Formula, Space group, Functional, k-linear spin-splitting coefficient of the valence band [eV Å]
C11H15P3O3S, "Imm2, no. 44", ML-r2SCAN+SOC, 0.058